Surrogate-model predictions

At the ML-HSE06 level, a complex of C substituting for O and a vacancy on the Al site in α-Al2O3 (remark: shallow levels aren't counted) shows a location of ε(-1/-3) above the valence band edge of 4.65 eV. At the ML-predicted HSE06 level, the Sr_Al-H_i pair in 2H-AlN (remark: shallow levels aren't counted) shows a (+1/0) level measured from the valence band maximum of 0.64 eV. According to estimated HSE06, a Fe_Sn substitution paired with interstitial Li in rutile SnO2 (remark: shallow levels aren't counted) has a (+2/+1) level measured from the valence band maximum of 0.54 eV. According to ML-estimated HSE06, Nb at a Si site paired with S in place of one O atom in α-quartz SiO2 (P3221) (remark: shallow levels aren't counted) has a (+1/0) level measured from the valence band maximum of 4.42 eV. At the surrogate HSE06 level, sodium substituting for strontium paired with rhenium in place of one strontium atom in tetragonal SrTiO3 (I4/mcm) (remark: shallow levels aren't counted) shows a ε(+2/+1) above the valence band maximum of 1.84 eV. At the ML-estimated HSE06 level, an interstitial vanadium atom next to a Ti-on-Si substitution in sinoite (Si$_{2}$N$_{2}$O) (remark: shallow levels aren't counted) shows a transition level above valence band (+3/+2) of 0.49 eV. At the ML-estimated HSE06 level, the first-neighbour pair formed by substitutional Ga on the Zn site and Sn at a site normally held by Zn in InGaZnO4 (P2/m) (an ordered alloy) (remark: shallow levels aren't counted) shows a +2/+1 thermodynamic level (from VBM) of 2.73 eV. At the surrogate HSE06 level, the nearest-neighbour pair of the K-on-In substitution and a single N interstitial in c-In2O3 (remark: shallow levels aren't counted) shows a transition level above valence band (0/-1) of 2.24 eV. At the ML-HSE06 level, a vacant gallium site paired with a lithium interstitial in wurtzite GaN (remark: shallow levels aren't counted) shows a transition level above valence band (+1/0) of 0.67 eV. At the ML-estimated HSE06 level, the Mo_Ga-F_i complex in β-Ga2O3 (C2/m) (remark: shallow levels aren't counted) shows a location of ε(+2/+1) above the valence band edge of 1.43 eV. According to surrogate HSE06, the Te_C-Ti_Si pair in 4H-SiC (P63mc) (remark: shallow levels aren't counted) has a +2/+1 level, VBM-referenced of 1.91 eV. According to ML-HSE06, the Bi_C-H_i complex in cubic diamond (C) (remark: shallow levels aren't counted) has a +1/0 ionization level above the VBM of 1.75 eV.